These calculated values have been blurred a little, so none is exact

Crystal, Case, Functional, Binding energy of the pair in charge state -2 [eV]
m-HfO2, first-neighbour pair formed by the Ti-on-Hf substitution and Lu on the Hf sublattice, approximate HSE06, -0.65